Surrogate-model predictions

Crystal  Theory  Work of separation [J/m²]
Pm-3m HoRh(111) on Fd-3m YRh2(111)  ML-estimated r2SCAN+rVV10  3.5